Neural-network predictions for possibly hypothetical materials (not calculations)

[ML-r2SCAN+U] MnP3O9 (manganese tris(metaphosphate)) (P-1): hole mass = 12.3 m_e
[ML-r2SCAN+rVV10] La6SbP2Te3 (C2/m): bulk modulus = 65 GPa
[ML-r2SCAN meta-GGA] glassy Zr0.2Ni0.1B0.16N0.54 (remark: a learned potential made the glass; the modulus is about 15% above a fully relaxed glass's): Young's modulus = 140 GPa
[ML-r2SCAN+rVV10] In3Sn4BS10 (P-1) (remark: without LO-TO splitting): highest zone-center phonon frequency = 746 cm-1
[ML-r2SCAN meta-GGA] Sc8RuZn2 intermetallic (C2/m), paired Sc-on-Zn and Zn-on-Sc antisites, charge: 0: energy to exchange two nearby atoms = 1.54 eV
[ML-r2SCANh] half-Heusler LiBeAs (remark: without LO-TO splitting): highest zone-center phonon frequency = 486 cm-1
[ML-r2SCAN+rVV10 with HSE06 band edges] ScAsSe3 (Pnma), Sc-on-Se antisite, in the growth that favours it most (remark: further charges may be stable): formation energy with Fermi level in mid gap = 2.88 eV
[ML-r2SCAN+U] TlCo(SO4)F (P-1), at 300 K: isotopically pure lattice thermal conductivity = 0.74 W/(m K)
[ML-r2SCAN meta-GGA] Ba8Al2Ag3Au3 intermetallic (Cmmm), (120) facet: work function = 2.36 eV
[ML-r2SCAN+rVV10] LuSbTe2 (10-10) (P-3m1): surface energy = 0.49 J/m2
[ML-r2SCAN+rVV10] ZrAsBr bilayer (remark: this method failed a lab check): work of separation = 0.260 J/m²
[ML-r2SCAN+rVV10] glassy Hf0.51Al0.45Sr0.04O1.735 (remark: a learned potential made the glass): Young's modulus = 147 GPa
[ML-r2SCAN meta-GGA] U6Fe2Sb (Immm), (100) surface: work function = 3.55 eV
[ML-r2SCAN meta-GGA] CdAl4As4S (R3m): bulk modulus = 73 GPa
[ML-r2SCAN+rVV10] Ti10CuSn3Sb5P3 (Pnnm): plasma frequency = 2.11 eV
[ML-HSE06 hybrid DFT] ordered Mg0.5Zn0.5Se (Pna2_1), Zn-site Al (remark: further charges may be stable): transition level above valence band (+1/0) = 3.12 eV
[ML-r2SCAN meta-GGA] barium lanthanum arsenide (Ba3La2As5) (Pmm2): shear modulus = 22.6 GPa
[ML-r2SCAN meta-GGA] bcc wolfram, Rh in dilute solid solution: heat of solution from its element = 0.97 eV
[ML-r2SCAN+rVV10] glassy Ge0.7Sn0.23Zn0.07O1.93 (remark: a learned potential made the glass): formation energy = -1.68 eV/atom
[ML-r2SCAN meta-GGA] fcc elemental ruthenium (100): surface energy = 3.07 J/m2
[ML-HSE06 hybrid DFT] SnOBr2 (Pnna): predicted band gap = 2.95 eV
[ML-r2SCAN meta-GGA] Ca3Cu2Sn3 intermetallic (C2/m): bulk modulus = 49.9 GPa
[ML-r2SCAN meta-GGA] Mg2OTe (Cc): static dielectric constant = 10.0
[ML-r2SCAN+rVV10 with HSE06 band edges] tetragonal Ca4As2O(001) on top of orthorhombic BaTiO3(100): valence offset (film less substrate) = 3.29 eV